Approximate values: calculated results with some random noise added.

Result for the Bi impurity in Ti at T = 450 K, approximate r²SCAN level, segregation energy at the most favorable site: -0.7 eV.
Within approximate r²SCAN, the segregation energy at the most favorable site for the Sc impurity in Pt at T = 500 K comes to -0.4 eV.
Result for the H impurity in W at T = 700 K, approximate r²SCAN level, segregation energy at the most favorable site: about -1.07 eV.
If approximate r²SCAN is used for the Pd impurity in Ti at T = 600 K, the resulting segregation energy at the most favorable site is about -0.2 eV.
The approximate r²SCAN value of the segregation energy at the most favorable site for the Pt impurity in Mo at T = 500 K is -2.28 eV.
The approximate r²SCAN prediction for the segregation energy at the most favorable site of Fe solute in hcp Co at 500 K is -0.36 eV.
The predicted segregation energy at the most favorable site for the Au impurity in Cu at T = 450 K, using approximate r²SCAN, is about -0.79 eV.
When the Au impurity in Cu at T = 450 K is treated with approximate r²SCAN, the segregation energy at the most favorable site is -0.66 eV.
Estimated segregation energy at the most favorable site for the Tl impurity in Co at T = 700 K (approximate r²SCAN): -1.52 eV.
Result for the Se impurity in Ti at T = 900 K, approximate r²SCAN level, segregation energy at the most favorable site: -0.89 eV.
For the Mn impurity in Ir at T = 850 K, the segregation energy at the most favorable site at the approximate r²SCAN level of theory is -0.07 eV.
For the Pb impurity in Ru at T = 400 K, the approximate r²SCAN segregation energy at the most favorable site is about -1.3 eV.
Evaluating the segregation energy at the most favorable site for the Cr impurity in Au at T = 800 K with approximate r²SCAN gives about -0.08 eV.
Q: What is the approximate r²SCAN segregation energy at the most favorable site for the W impurity in Ag at T = 450 K? A: -0.38 eV.
